Estimates, from a fitted model

Columns: ML-estimated formation energy [eV/atom]; ML-estimated highest phonon frequency [wavenumbers]; ML-estimated Debye temperature [K]; ML-estimated modulus of elasticity [gigapascals]; ML-estimated thermal conductivity κ [W/(cm K)]
Sr22Re: 0.05 119 137 14.3 0.0393
IrHO2: -0.82 1685 393 185 0.164
CsHoF4: -3.96 442 238 50.0 0.0173
CuPb: 0.04 181 176 70 0.496
Gd2SeCl4: -2.49 282 224 54 0.0093
platinum difluoride (PtF2) [P42/mnm, No. 136]: -1.25 475 219 58 0.091
RbErK2I6: -1.66 167 110 14.3 0.0051
HfNi0.288C0.672: -0.88 628 380 267 0.185
Rb2NaGdCl6: -2.43 265 200 27.0 0.0097
LaCrSb4AgP2: -0.42 326 254 90 0.0181
C6Te6: 0.67 774 205 43.1 0.088
SrGeO2: -2.32 629 321 84 0.0237
CoAsO4: -1.34 928 409 103 0.072
scandium difluoride (ScF2) [Fm-3m, No. 225]: -3.69 424 473 107 0.095
aluminum monotelluride (AlTe): -0.52 408 199 37.1 0.079
Rb0.9Cs0.1Br: -2.02 99.4 133 16.5 0.0153
Zn2Si: -0.06 263 413 125 0.085
Sm0.144Tm0.816Te: -1.58 167 181 66 0.083
AgCSn2: 0.40 552 218 78 0.143
KCoVO3N [P-6c2, No. 188]: -1.65 1116 336 64 0.0251
phosphorus pentachloride (PCl5) [C2/c, No. 15]: -0.75 598 162 11.6 0.0124
Al2MnCo [Cmcm, No. 63]: -0.40 392 561 220 0.206
La2TmVGa2O10: -3.11 853 410 142 0.0173
Sr3Sc2Ge3S12: -1.53 443 298 59 0.0137